Estimated by a model fitted to DFT

formula; theory; remark; interface separation energy [J/m^2]
tetragonal Ba2Nb5O9(001)/cubic lead sulfide (100); ML-estimated r2SCAN+rVV10; this method failed a lab check: work of separation; 1.3
I4/mmm MoSi2(101) on Im-3m Ta(110); ML-estimated r2SCAN+rVV10; -; 4.62
P-3c1 Mg4Ta2O9(0001) on Fd-3m C(111); ML-estimated r2SCAN+rVV10; -; 0.12
fcc nickel(100)/cubic magnesium stannide (110); ML-estimated r2SCAN+rVV10; this method failed a lab check: work of separation; 2.53
hcp lutetium(10-11)/cubic lithium antimonide (111); ML-estimated r2SCAN+rVV10; this method failed a lab check: work of separation; 1.26
R-3c Al2O3(01-12) on I4122 CdAs2(100); ML-estimated r2SCAN+rVV10; -; 0.67
orthorhombic dicobalt silicide (100)/fcc copper(100); ML-estimated r2SCAN+rVV10; -; 3.74
P63/mmc C(0001) on Fddd TiGe2(010); ML-estimated r2SCAN+rVV10; -; 0.35
hexagonal hafnium(10-10)/tetragonal Hf3Ge2(111); ML-estimated r2SCAN+rVV10; -; 3.85
Pm-3m LaCd(110) on Fd-3m LaRh2(100); ML-estimated r2SCAN+rVV10; -; 2.82
Fm-3m Au(110) on Cmcm ZrSi2(001); ML-estimated r2SCAN+rVV10; -; 2.63
rhombohedral KNdS2(0001)/cubic sodium selenide (111); ML-estimated r2SCAN+rVV10; -; 0.45